Y0.54Nb0.46O1.96 glass; ML-r2SCAN with HSE06's shift (remark: a learned potential made the glass; this method failed a lab check); predicted Eg (Tauc) 4.52 eV
amorphous Si61Al39 oxynitride with 50% N; ML-r2SCAN with HSE06's shift (remark: a learned potential made the glass; this method failed a lab check); predicted Eg (Tauc) 5.11 eV
amorphous Nb55Al28Fe17 oxide; ML-r2SCAN with HSE06's shift (remark: a learned potential made the glass; this method failed a lab check); predicted Eg (Tauc) 4.15 eV
S76Se24 glass; ML-r2SCAN with HSE06's shift (remark: a learned potential made the glass; this method failed a lab check); predicted Eg (Tauc) 2.17 eV
Ca0.77Zr0.23O1.23 glass; ML-r2SCAN with HSE06's shift (remark: a learned potential made the glass; this method failed a lab check); predicted Eg (Tauc) 4.90 eV
amorphous Si61Ba39 oxide; ML-r2SCAN with HSE06's shift (remark: a learned potential made the glass; this method failed a lab check); predicted Eg (Tauc) 6.05 eV
Ti0.52Zr0.27Hf0.21O2 glass; ML-r2SCAN with HSE06's shift (remark: a learned potential made the glass; this method failed a lab check); predicted Eg (Tauc) 4.20 eV
Si0.94Na0.06OxNy glass (N/(N+O) = 0.45); ML-r2SCAN with HSE06's shift (remark: a learned potential made the glass; this method failed a lab check); predicted Eg (Tauc) 5.18 eV
amorphous W39Li6Te55; ML-r2SCAN with HSE06's shift (remark: a learned potential made the glass; this method failed a lab check); predicted Eg (Tauc) 1.47 eV
Si0.84Ba0.06B0.05Y0.05OxNy glass (N/(N+O) = 0.5); ML-r2SCAN with HSE06's shift (remark: a learned potential made the glass; this method failed a lab check); predicted Eg (Tauc) 4.84 eV
As36Ge33Te31 glass; ML-r2SCAN with HSE06's shift (remark: a learned potential made the glass; this method failed a lab check); predicted Eg (Tauc) 0.50 eV
amorphous Sn72Mo19Zn9 oxide; ML-r2SCAN with HSE06's shift (remark: a learned potential made the glass; this method failed a lab check); predicted Eg (Tauc) 3.12 eV